Surrogate-model predictions

When the hexagonal tungsten carbide (11-20)/tetragonal indium bismuthide (102) interface is calculated with ML-predicted r2SCAN+rVV10, the W<sub>sep</sub> is 2.15 J m⁻².